Estimates, from a fitted model

# ML-estimated bandgap [electron-volts]; ML-estimated high-frequency dielectric constant; ML-estimated CTE [10⁻⁶ K⁻¹]; ML-estimated Debye temperature [K]
Sn<sub>0.78</sub>V<sub>0.22</sub>S<sub>2</sub> = 1.38 7.5 12.5 242
Ba2Sb2Se5 = 1.34 9.8 15.7 185
LaMnP<sub>0.95</sub>Sb<sub>0.05</sub>O = 0.97 8.0 13.2 293
Sc2CdSe1.3S2.7 = 2.05 6.3 8.2 273
Tb<sub>6</sub>Mg(SnSe<sub>7</sub>)<sub>2</sub> = 1.57 7.5 12.2 226
Ca2CoReO6 = 0.73 8.7 10.7 453
orthorhombic LiGeB<sub>6</sub> (Cmce) = 2.24 8.0 6.7 936
Ba<sub>2</sub>MgO<sub>6</sub>Se = 3.49 3.64 13.2 467
In<sub>0.46</sub>Ga<sub>0.54</sub>As = 0.78 11.7 6.0 280
Zn<sub>0.7</sub>Cd<sub>0.3</sub>Se = 2.29 6.0 7.1 238
FeCr(SeO<sub>3</sub>)<sub>3</sub> = 2.43 4.13 13.5 323
CsNiH<sub>3</sub> = 2.78 3.77 26.6 188
KAlTe<sub>2</sub> = 2.66 5.6 27.6 172
Ce0.02La0.98P3O9 = 7.99 2.62 9.0 406
V<sub>0.94</sub>Ce<sub>0.06</sub>S<sub>2</sub> = 0.51 14.8 14.9 325
monoclinic In<sub>8</sub>S<sub>14</sub>Te (C2/c) = 2.11 6.9 13.4 228
ReMo<sub>5</sub>O<sub>16</sub> = 1.19 5.3 8.6 350
GeH5 = 7.88 2.69 32.2 219
Ag<sub>3</sub>AsSe<sub>4</sub> = 0.93 9.4 11.7 159
RbLa(SeO3)2 = 4.93 3.18 22.3 255
Cu3NbS2.79Se1.21 = 2.34 5.9 11.4 280
KTaIr<sub>2</sub>O<sub>6</sub> = 1.63 6.2 6.5 349
CuGe<sub>0.25</sub>Si<sub>0.75</sub>O<sub>3</sub> = 3.29 3.00 6.3 453
Bi0.25Sb1.75Se3 = 1.01 16.8 17.9 176
Cd<sub>3</sub>AsSe<sub>4</sub>Br = 2.18 6.6 15.7 171
Ba<sub>6</sub>Y<sub>2</sub>Zr<sub>4</sub>O<sub>17</sub> = 4.85 4.21 8.3 481
Al1.2Ga0.8O3 = 6.70 3.22 6.5 772
Li<sub>3</sub>Sr<sub>0.96</sub>Ca<sub>0.04</sub>MnN<sub>3</sub> = 1.12 5.8 15.6 503
lead metatantalate = 3.33 5.4 5.7 362
Sb<sub>2</sub>I<sub>2</sub>SeO<sub>11</sub> = 3.58 3.94 18.7 260
InSb<sub>1.92</sub>Ta<sub>0.08</sub>Se<sub>4</sub>Br = 1.38 11.0 19.3 169
K<sub>3</sub>TbP<sub>2</sub>S<sub>8</sub> = 3.12 4.13 24.5 219